Approximate values from a learned model for materials that may not exist (not first-principles results):

[ML-r²SCAN] Y₆Co₂NiAg₃Ir₆ [Pmm2]: predicted VBM–CBM gap = 0.00 eV
[ML-r2SCAN with HSE06 band edges] trinickel silicide/gallium phosphide (001) (remark: this method failed a lab check): electron injection barrier = 1.22 eV
[ML-r2SCAN+rVV10] a-Al–Si–Zn–O (18.5 at.% Al, 12.2 at.% Si, 8.6 at.% Zn and 60.7 at.% O) (remark: a learned potential made the glass): elastic modulus (E) = 102 GPa
[ML-r2SCAN+rVV10] LaY₂Lu₆S₄ [R-3]: predicted VBM–CBM gap = 0.00 eV